ML-HSE06 hybrid DFT gives a (101)-oriented Bi2Cu5Se2O14 surface in Fdd2, orthorhombic (from the bulk band edges) an ionization potential of 7.13 eV. ML-r2SCAN meta-GGA predicts that Ce7Ir3 intermetallic in P63mc, hexagonal has an estimated band gap E_g of 0.00 eV. ML-r²SCAN+rVV10 gives Ba4PdP2 (barium palladium phosphide) in I-42d, tetragonal a formation enthalpy of -1.04 eV per atom. ML-HSE06 hybrid DFT gives the (001) face of Ag4ZrSe4 (silver zirconium selenide) in I-42m, tetragonal (from the bulk band edges) an ionization potential of 6.42 eV. ML-r2SCAN meta-GGA predicts that a (10-11)-oriented In2TeO6 surface in P321, trigonal has a surface energy of 1.39 J m⁻². ML-r2SCAN meta-GGA predicts that amorphous Mo28Si41H31 (mass density 2.564 g cm⁻³) (remark: a learned potential made the glass) has a low-frequency dielectric constant of 16.8. ML-r²SCAN+rVV10 gives C16H13NF2O3 in P-1 an average electron effective mass of 8.3 m₀. ML-r²SCAN+rVV10 gives a (001)-oriented Si3Bi2As4 surface in Pnma, orthorhombic a surface energy of 0.22 J m⁻².